Estimates for ideal, clean interfaces

formula & functional & remark & interface separation energy [J/m2] \\
\hline
tetragonal Cr₅B₃(101) with a tetragonal zirconium trialuminide (001) overlayer & estimated r2SCAN+rVV10 & - & 4.5 \\
monoclinic gadolinium niobate (010) with a cubic strontium fluoride (111) overlayer & estimated r2SCAN+rVV10 & - & 1 \\
Pbam Y4C5(110) on I4/mcm TlInTe2(110) & estimated r2SCAN+rVV10 & this method failed a lab check: work of separation & 1.5 \\
tetragonal copper gallium diselenide (110) with a hexagonal Mo₂GaC(0001) overlayer & estimated r2SCAN+rVV10 & this method failed a lab check: work of separation & 2.7 \\